Calculated results with some random noise added

formula  space group  system  method  remark  E_mig for 3D diffusion [eV]
GeO2  P42/mnm  Ta migration by the interstitial mechanism, rutile, charge +5  approximate HSE06  r2SCAN's barrier changed by -0.85 eV from the smaller supercell to the larger, so it may not be converged in the cell's size; In r2SCAN a form with the displaced host atom further from the guest, or the host further rearranged, lies up to 0.8 eV below the lowest compact form  1.85
ZnTe  F-43m  Sc migration by the vacancy mechanism, zinc-blende, on Zn's site, paired with a vacancy of Zn, charge -1  approximate HSE06  -  1.31